formula, symmetry, case, theory, ionisation energy [eV]
KIn4Ga2Ag2Te6As3(110), "I4mm, #107", -, ML-r²SCAN+rVV10, 4.97
Zn4S3Se, R3m, (11-20) surface, ML-DFT (r2SCAN), 6.18
Be2Si5N8(010), "Pmn2_1, #31", -, ML-DFT (r2SCAN), 6.13
Ce4Sn9Pb3O32(20-1), "P2_1, #4", -, ML-r²SCAN+rVV10, 7.18
Sn2GeSe3(010), "Cmc2_1, #36", -, ML-r²SCAN+rVV10, 4.65
CuIn2O2(PO4), "C2, #5", (201) slab, ML-DFT (r2SCAN), 5.46
spinel zinc chromite(111), -, -, ML-r²SCAN+rVV10, 4.12
FrCsZn8P6(01-12), "P-3m1, #164", -, ML-r²SCAN+rVV10, 3.58
CsAlSi3As4, P2, (001) surface, ML-DFT (r2SCAN), 2.09
PbZrS3(001), "Pnma, #62", -, ML-DFT (r2SCAN), 5.90
Al2O2Se(10-10), "P6_3/mmc, #194", -, ML-r²SCAN+rVV10, 5.73
Ti6SiSn3O13, P3m1, (01-12) surface, ML-r²SCAN+U+rVV10, 4.56
Sc2Ge2O7, C2/m, (100) surface, ML-DFT (r2SCAN), 7.86
Sr3Al2O6, P1, (-112) surface, ML-r²SCAN+rVV10, 4.46
ZrAg2Ge6Se3S6, Cc, (13-3) surface, ML-DFT (r2SCAN), 5.38
BaAg2S2(210), "Pnma, #62", -, ML-DFT (r2SCAN), 4.61
In2Se2(010), "Pbam, #55", -, ML-r²SCAN+rVV10, 5.96
Rb3BiTe3(001), "C2/c, #15", -, ML-r²SCAN+rVV10, 4.15
K3GaP2(010), "Ibam, #72", -, ML-DFT (r2SCAN), 2.02
ScBiAs2(101), "I-42d, #122", -, ML-r²SCAN+rVV10, 4.68
Mg2Zn2TeS3(101), "C2, #5", -, ML-r²SCAN+rVV10, 6.19
Tl12Si5O16(110), "I23, #197", -, ML-DFT (r2SCAN), 5.12
K3VO4 (tripotassium orthovanadate), "P6_3mc, #186", (10-10) slab, ML-DFT (r2SCAN), 4.24
MoO3 (molybdic anhydride), "P6, #168", (10-10) slab, ML-r²SCAN+U, 8.40
HgMg3Te4(10-11), "P-3m1, #164", -, ML-r²SCAN+U, 5.48
SiSeF8(01-11), "P3, #143", -, ML-DFT (r2SCAN), 9.47
Cu2PtSiS4(100), "Pnma, #62", -, ML-r²SCAN+rVV10, 5.33
1:2 ordered perovskite barium magnesium niobium oxide(10-13), -, -, ML-r²SCAN+U, 5.68
SnO2 (tin(IV) oxide), "Pbca, #61", (210) slab, ML-DFT (r2SCAN), 7.48
MgZnYVN4, Pc, (010) surface, ML-DFT (r2SCAN), 4.12
K19Co15Ni2O38, Ibam, (100) surface, ML-r²SCAN+U+rVV10, 4.08
Fr2SrMgBi2(010), "Pmc2_1, #26", -, ML-DFT (r2SCAN), 2.01